crystal & functional & remark & valence-band edge of Al0.8125Ga0.1875As above that of AlP [eV] \\
\hline
interface of Al0.8125Ga0.1875As with AlP (substrate: ZnSe(110)) & ML-HSE06+SOC & this method failed a lab check & 0.52 \\